InGaAs2(001)/Ti2Cu3 interface
functional: ML-r2SCAN with HSE06 band edges
remark: this method failed a lab check
Schottky barrier to the conduction band: -0.2 eV

Si(110)/Pd3Sn interface, with Mo segregation
functional: ML-r2SCAN with HSE06 band edges
remark: this method failed a lab check
Schottky barrier to the conduction band: 0.6 eV

Hf5VSi4 (P4/m)
functional: ML-DFT-r2SCAN
bulk modulus: 153 GPa

tetragonal Hf3Si2(100) with a hexagonal C(0001) overlayer
functional: ML-r2SCAN+rVV10
remark: this method failed a lab check
work of interfacial separation: 1.1 J m-2

Ba2CaO2Br2 (I4/mmm)
functional: ML-DFT-r2SCAN
shear modulus G: 23 GPa

CuBiB2SbO8 (P-1)
functional: ML-DFT-r2SCAN
electron band mass: 19 m_e

F-terminated diamond(110)/V3Pd interface
functional: ML-r2SCAN with HSE06 band edges
remark: this method failed a lab check
Schottky barrier to the conduction band: 0.7 eV

amorphous Si56Y34La10 oxynitride with 40% N
functional: ML-r2SCAN with HSE06's shift
remark: a learned potential made the glass; this method failed a lab check
predicted optical gap E_opt from Tauc extrapolation: 4.5 eV

Zr2Sc4C2N3 (Pmm2), (100) facet
functional: ML-DFT-r2SCAN
workfunction: 3.0 eV

ZnRhTe (P-3m1), (0001) facet
functional: ML-DFT-r2SCAN
E_ads of OH (r2SCAN): 1.1 eV

Ba3Er3Ta4Se7S (R-3m)
functional: ML-DFT-r2SCAN
enthalpy of formation: -1.6 eV atom⁻¹

PaCu2As2 (C2/m), (20-3) facet
functional: ML-BEEF-vdW, on RPBE's structures
Cl adsorption energy (BEEF-vdW): -1.7 eV

R3m BaTiO3(11-20) on Pn-3m Cu2O(110)
functional: ML-r2SCAN+rVV10 with HSE06 band edges
VBO (BaTiO3 relative to Cu2O): -2.5 eV

Sr4BaO5 (P2/m)
functional: ML-DFT-r2SCAN
predicted Eg: 3.3 eV

I in the Ta matrix (T = 700 K)
functional: ML-DFT-r2SCAN
intergranular segregation free energy: -1.2 eV

Li2Y2B2TeO10 (P21/c), T = 300 K
functional: ML-DFT-r2SCAN
monoisotopic lattice thermal conductivity: 5 W/(m·K)